# Machine-learning estimates for materials that may not exist (not first-principles results)

Calculations on the AlAs₀.₆₈₇₅P₀.₃₁₂₅–Si₀.₄₃₇₅Ge₀.₅₃₁₂₅Sn₀.₀₃₁₂₅ heterointerface, coherently strained to (001)-oriented Si₀.₅Ge₀.₅ with ML-HSE06+SOC (remark: this method failed a lab check) yield a band offset CBM(Si₀.₄₃₇₅Ge₀.₅₃₁₂₅Sn₀.₀₃₁₂₅) − CBM(AlAs₀.₆₈₇₅P₀.₃₁₂₅) of 0.1 eV.
Calculations on a-Bi₂O₃–TiO₂–Nb₂O₅ (45.2 mol% Bi₂O₃, 41.3 mol% TiO₂, 13.5 mol% Nb₂O₅) with ML-r²SCAN+rVV10 (remark: a learned potential made the glass) yield a formation energy per atom of -2.2 eV atom⁻¹.
Calculations on ZrTi₂O₅ (C2/c, no. 15) with ML-HSE06 yield a formation enthalpy of -3.3 eV atom⁻¹.
With ML-r²SCAN+rVV10 with HSE06 band edges, we obtain for TiN(001) on MgCO3(10−14) (calcite structure) an n-type Schottky barrier height of 1.4 eV.
Calculations on ordered Cs₁.₅Na₀.₅Se (Ibam, no. 72) with ML-r²SCAN+rVV10 (remark: without LO-TO splitting) yield a highest phonon wavenumber at q = 0 (without LO–TO splitting) of 176 1/cm.
Calculations on the a-HfO₂/crystalline NbZrN₂ interface, with 7 interfacial O atoms per nm² with ML-r2SCAN (remark: a learned potential made the glass; this method failed a lab check) yield an EWF of 4.7 eV.
Calculations on LaDyO₃ (lanthanum dysprosium oxide) (Pnma, no. 62) with ML-r2SCAN yield a bulk elastic modulus of 147 GPa.
With ML-r2SCAN, we obtain for Ba₆GaGe₂ (Immm, no. 71) an estimated band gap E_g of 0.0 eV.